A fitted model's guesses (not first-principles results):

Calculations on LiLaSe2 (I-42d, no. 122) with ML-r²SCAN and r²SCAN+rVV10 yield an ion-clamped dielectric constant of 6.36.
Calculations on Ba2Zn5SnF18 (P-1) with ML-DFT-HSE06 yield an ion-clamped dielectric constant of 2.29.